Li-Ti-Zn-Pd compound Li$_2$Ti$_9$Zn$_8$Pd$_4$ (Pmmm, no. 47) by ML-r2SCAN -> formation energy with spin-orbit coupling -0.36 eV/atom
lithium iron arsenide (F-43m, no. 216), neutral arsenic-site vacancy, μ_As at the As-rich limit by ML-r2SCAN -> change of net moment 0.88 μB
Pt-Ga-Al compound Pt$_3$Ga$_2$Al$_2$ (R-3m, no. 166) by ML-r2SCAN -> longitudinal sound speed 4.47 km/s
Sr$_2$Cu(PO$_4$)$_2$ (C2/m, no. 12) by ML-r2SCAN -> estimated least direct gap 2.06 eV
Y$_4$GeSi$_2$O$_9$F$_6$ (Cmcm, no. 63) by ML-r2SCAN -> highest polar longitudinal frequency 1027 cm-1
cesium strontium neptunium oxide (Cs$_3$Sr$_2$NpO$_6$) (C2/m, no. 12) by ML-r2SCAN shifted to the HSE06 gap -> onset of direct absorption at 1 per μm 3.34 eV
YFeSeO$_6$ (P-31c, no. 163), T = 300 K by ML-r2SCAN+U -> lattice thermal conductivity 9.3 W/(m K)
AgHg3InTeO4 (P1), neutral Ag vacancy by ML-r2SCAN+rVV10 -> change of the net moment by a vacancy 0.044 μB
YCdPSe (I-4, no. 82), T = 300 K by ML-r2SCAN+rVV10 -> frequency below which heat is carried (90%) 100 cm-1
Ca-La-Ga-Ir compound Ca$_4$La$_4$Ga$_{23}$Ir$_3$ (Pm-3n, no. 223) by ML-r2SCAN -> permittivity at 633 nm (ε1) -0.9
sodium thallium bromide (NaTl$_4$Br$_5$) (Immm, no. 71) by ML-r2SCAN+rVV10 -> hole mass (along c) 0.99 m_e
Ba9H8O4Se (Pm) by ML-r2SCAN+SOC -> valence spin splitting 0.21 meV
Zr6AgRh (I4/mmm) by ML-r2SCAN -> bulk over shear modulus 2.44
YSc$_8$Ge$_3$Te$_5$S (R-3m, no. 166) by ML-r2SCAN+rVV10 -> elastic constant (C12) 37 GPa
rubidium magnesium mercury arsenide (Rb$_2$MgHgAs$_2$) (P-4m2, no. 115) by ML-r2SCAN+rVV10 shifted to the HSE06 gap -> estimated onset above band gap 0.070 eV
AuZn on N-terminated diamond(001) by ML-r2SCAN with HSE06 band edges (remark: this method failed a lab check) -> hole barrier 1.96 eV